Estimates for ideal, clean interfaces

ML-r2SCAN+rVV10 predicts that the CuAl2(211) (I4/mcm)/ThNi2(10-11) (P6/mmm) interface has an ideal work of separation (W_sep) of 3.02 J/m².
ML-r2SCAN+rVV10 predicts that the Cd(0001) (P6_3/mmc)/AgLaOS(001) (P4/nmm) interface (remark: this method failed a lab check: work of separation) has an ideal work of separation (W_sep) of 1.39 J/m².